Eu5Se7 in C2/m, (101)-oriented surface by ML-DFT (r2SCAN) → work function 4.89 eV